According to ML-r²SCAN, Sr$_6$P$_3$N (space group R$\bar{3}$) (temperature: 300 K) has a median phonon group velocity (heat-carrying modes) of 2.10 km s⁻¹. At the ML-r2SCAN+rVV10 level, Sr$_3$Se$_2$S (space group P$\bar{3}$m1) (temperature: 300 K) shows a median phonon group velocity (heat-carrying modes) of 2.15 km s⁻¹. According to ML-r2SCAN+rVV10, RbCaGaTe$_3$ (space group P6$_3$/mmc) (temperature: 300 K) has a median phonon group velocity (heat-carrying modes) of 1.44 km s⁻¹. According to ML-r²SCAN, AgDyO$_2$ (space group R$\bar{3}$m) (temperature: 300 K) has a median phonon group velocity (heat-carrying modes) of 2.73 km s⁻¹. At the ML-r²SCAN level, Zn$_2$(SeO$_3$)F$_2$ (space group P2/m) (temperature: 300 K) shows a median phonon group velocity (heat-carrying modes) of 2.53 km s⁻¹. At the ML-r2SCAN+U level, TiScO$_3$ (space group C2/m) (temperature: 300 K) shows a median phonon group velocity (heat-carrying modes) of 4.16 km s⁻¹. According to ML-r2SCAN+U, BaCu$_3$Re$_4$O$_{12}$ (space group Im$\bar{3}$) (temperature: 300 K) has a median phonon group velocity (heat-carrying modes) of 2.87 km s⁻¹. At the ML-r2SCAN+rVV10 level, CdAl3SnAs5 (space group C222) (at 300 K) shows a median phonon group velocity (heat-carrying modes) of 2.35 km s⁻¹.